Source of all values: a machine-learned model estimating the named method's output, not calculations or measurements. Some random noise has been added.

Question: For the Li interstitial trapped by the C3V complex in diamond cubic silicon (remark: all defects neutral), what is the interstitial-to-cluster binding energy in ML-estimated HSE06 hybrid DFT? Answer: about 3.2 eV.
Within ML-estimated r2SCAN meta-GGA, the segregation energy (dopant energy at the best interface site minus that inside the semiconductor) for an extra H atom between lattice sites at the junction of Ca5Ge3 and Ge(100) (remark: an idealized interface) comes to -1.5 eV.
The ML-estimated r2SCAN meta-GGA result for the relaxed work of separation (impurity left on the energetically preferred surface) of the Ag(111)-on-Ti5Si3(10-10) interface carrying B impurities at 1.3e15 cm⁻² (remark: not checked against measurements) is 1.7 J/m2.
For the (Al$_{Si}$ + Pd$_{Ge}$) complex in zinc blende SiGe (ordered mixed crystal), ML-estimated HSE06 hybrid DFT gives the pair binding energy (positive means attraction) for neutral defects as 0.7 eV.
For Cr on Ge's site next to F on Si's site in zinc-blende SiGe (F-43m, an ordered alloy), we find the ML-estimated HSE06 hybrid DFT binding energy (positive if they attract) (between neutral defects) to be about 2.01 eV.
The ML-estimated HSE06 hybrid DFT prediction for the binding energy (positive if they attract) (between neutral defects) of the Mn_Ca-Na_Ca complex in cubic calcium difluoride is about 7.1 eV.
The pair binding energy for neutral defects (energy cost of separating the pair) for a Na_Si-W_Ge pair in zinc-blende SiGe (#216, compositionally ordered alloy), according to ML-estimated HSE06 hybrid DFT, is 1.65 eV.
